Sr₂PdIrO₆ (C2/m, monoclinic), neutral missing Pd atom (V_Pd), Pd-rich by ML-r2SCAN+rVV10 → E_f 2.15 eV
NbTlH₆Cl₂O₅ (P2₁, monoclinic), neutral missing O atom (V_O), O-rich by ML-r2SCAN+rVV10 → E_f 3.90 eV
Zr₃Ni₃Ga₈ (C2/m, monoclinic), neutral missing Ga atom (V_Ga), Ga-rich by ML-DFT (r2SCAN) → E_f 1.20 eV
Zr₅Rh₂Pt₃In₃Sb₂ (C2, monoclinic), neutral missing In atom (V_In), In-rich by ML-DFT (r2SCAN) → E_f 3.15 eV
Ba₅Au₂N₂ (C2/m, monoclinic), neutral missing N atom (V_N), N-rich by ML-DFT (r2SCAN) → E_f 0.88 eV
LaRuSn₃ (I4mm, tetragonal), neutral missing Sn atom (V_Sn), Sn-rich by ML-DFT (PBEsol) → E_f 1.82 eV
C₂₄H₃₀B₂N₂O₂ (P1̄, triclinic), neutral missing N atom (V_N), N-rich by ML-DFT (r2SCAN) → E_f 2.31 eV
NpSbO₅ (Pnna, orthorhombic), neutral missing O atom (V_O), O-rich by ML-DFT (r2SCAN) → E_f 3.02 eV
bismuth antimonide (BiSb) (F4̄3m, cubic), neutral missing Bi atom (V_Bi), Bi-rich by ML-r2SCAN+rVV10 → E_f 1.26 eV
Hf5S3 (P63/mcm), neutral S vacancy, S-rich by ML-DFT (r2SCAN) → E_f 3.45 eV
CaPtGe (Pnma, orthorhombic), neutral missing Pt atom (V_Pt), Pt-rich by ML-DFT (r2SCAN) → E_f 2.29 eV
pyrochlore Lu₂Mn₂O₇, neutral missing O atom (V_O), O-rich by ML-DFT (r2SCAN) → E_f 3.19 eV